Estimated by a model fitted to DFT

Compound; Theory; Remark; Work of separation [J/m²]
hexagonal MoN (10-10) grown on cubic CsPbBr3 (110); estimated r2SCAN+rVV10; this method failed a lab check: work of separation; 1
SiC (110) [F-43m] grown on cubic CsAu (110); estimated r2SCAN+rVV10; -; 1.2
monoclinic Ag2SiS3 (001) grown on cubic YNiBi (100); estimated r2SCAN+rVV10; -; 1.6
trigonal Ag2F (01-11) grown on tetragonal GeO2 (110); estimated r2SCAN+rVV10; this method failed a lab check: work of separation; 1.8
R-3m BaGeF6(10-10) on P41212 TeO2(110); estimated r2SCAN+rVV10; -; 0.4
cubic ThN (100) grown on Td-WTe2 (001); estimated r2SCAN+rVV10; -; 1.2
cubic TiRu (110) grown on rhombohedral Sb (01-15); estimated r2SCAN+rVV10; -; 2.4
V (110)–YTaO4 (010) (M′-fergusonite structure) interface; estimated r2SCAN+rVV10; this method failed a lab check: a work of adhesion's change between two substrates; 2.1